According to ML-HSE06, on the structure from r²SCANh, GaNbWO6 in Cmmm has an electronic permittivity in HSE06 of 5.94.
According to ML-hybrid DFT (HSE06), Ti3Cr3CoSnF25 in I41md has an electronic permittivity of 2.41.
At the ML-hybrid DFT (HSE06) level, GaAs5 in Pbam, no. 55 shows an electronic permittivity of 11.5.
At the ML-DFT (r2SCAN) level, ScLa3O6 in R-3, no. 148 shows an electronic permittivity by r2SCAN of 4.08.
At the ML-DFT (r2SCAN) level, Bi2S3O9 in P-6m2, no. 187 shows an electronic permittivity of 3.92.
At the ML-r²SCAN and r²SCAN+rVV10 level, SrSe3 in P-421m, no. 113 shows an electronic permittivity of 7.76.
At the ML-r²SCAN and r²SCAN+rVV10 level, ClOF8P in Pna21, no. 33 shows an electronic permittivity of 2.07.
At the ML-DFT (r2SCAN) level, MoMgO4 in P2/c, no. 13 shows an electronic permittivity by r2SCAN of 4.51.
According to ML-hybrid DFT (HSE06), CrBi2F6 in R-3m, no. 166 has an electronic permittivity of 3.54.
According to ML-hybrid DFT (HSE06), CuCaGe2O6 in C2/c, no. 15 has an electronic permittivity of 3.38.
According to ML-hybrid DFT (HSE06), YPGa2O8 in F222, no. 22 has an electronic permittivity of 3.03.
At the ML-hybrid DFT (HSE06) level, Ti4AgLaCd2O12 in I4/mmm, no. 139 shows an electronic permittivity of 5.53.
According to ML-r²SCANh, WMg2BaN4 in Cmm2, no. 35 has an electronic permittivity of 4.89.
According to ML-hybrid DFT (HSE06), C6Li12MnS8O2 in C2/c, no. 15 has an electronic permittivity of 3.56.
At the ML-DFT (r2SCAN) level, Mg7GeN6 in Ibam, no. 72 shows an electronic permittivity by r2SCAN of 5.00.
At the ML-r²SCAN and HSE06 level, CrIn4Co3F24 in R-3 shows an electronic permittivity of 2.25.
According to ML-DFT (r2SCAN), Al8In7Zn8BiO32 in C2/m, no. 12 has an electronic permittivity of 3.89.
At the ML-HSEsol level, NbNa3Se4 in I-43m, no. 217 shows an electronic permittivity of 5.82.
According to ML-DFT (r2SCAN), NiYSrSe3 in Cmcm, no. 63 has an electronic permittivity by r2SCAN of 8.02.
According to ML-DFT (r2SCAN), Ta3InNa6Si6O24 in P1, no. 1 has an electronic permittivity by r2SCAN of 3.08.
At the ML-hybrid DFT (HSE06) level, Ge2TeS2 in Cc, no. 9 shows an electronic permittivity of 5.93.
According to ML-hybrid DFT (HSE06), PtBa2H4 in Pnma, no. 62 has an electronic permittivity of 6.02.
According to ML-r²SCAN and r²SCAN+rVV10, BiBaCs in F-43m, no. 216 has an electronic permittivity of 6.59.
At the ML-hybrid DFT (HSE06) level, NaSiSe2 in C2/m, no. 12 shows an electronic permittivity of 4.68.
According to ML-hybrid DFT (HSE06), TiWO4 in I41md has an electronic permittivity of 8.8.
At the ML-DFT (r2SCAN) level, MgYCaLiSe4 in P2/m, no. 10 shows an electronic permittivity by r2SCAN of 5.78.
According to ML-hybrid DFT (HSE06), Cs2MnO4 in Pnma has an electronic permittivity of 2.89.
According to ML-r²SCANh, SiKO2 in P-62m, no. 189 has an electronic permittivity of 2.48.
According to ML-DFT (r2SCAN), Ca2Hf5O12 in Pmna has an electronic permittivity by r2SCAN of 4.04.
At the ML-hybrid DFT (HSE06) level, CuTlZrLiF8 in P-31c, no. 163 shows an electronic permittivity of 2.28.
At the ML-DFT (r2SCAN) level, NbRbS2 in P63/mmc, no. 194 shows an electronic permittivity by r2SCAN of 10.7.
According to ML-DFT (r2SCAN), Rb3Bi3US8 in R-3m has an electronic permittivity by r2SCAN of 5.87.